Surrogate-model predictions for materials that may not exist (not simulated directly):

Calculations on Ni2TlHf8Lu3F6 in Cm with ML-r²SCAN yield an elastic stiffness C66 of 58.4 GPa.
With ML-r2SCAN+rVV10, we obtain for C12H12BiBr3O2 in P-1 an elastic stiffness C66 of 8.1 GPa.
With ML-r²SCAN, we obtain for SnZr4S2 in Pm an elastic stiffness C66 of 78.7 GPa.
With ML-r²SCAN, we obtain for Sn4PdAl in Cmmm an elastic stiffness C66 of 15.6 GPa.
Calculations on Ga3InCu2 in P-4m2 with ML-r²SCAN yield an elastic stiffness C66 of 31.4 GPa.
With ML-r²SCAN, we obtain for MgAl4Au3 in Cm an elastic stiffness C66 of 43.0 GPa.
With ML-r²SCAN, we obtain for IrCo7Zr24 in C2/m an elastic stiffness C66 of 42.8 GPa.
Calculations on LaBiBa2S4 in P2/m with ML-r2SCAN+rVV10 yield an elastic stiffness C66 of 26.6 GPa.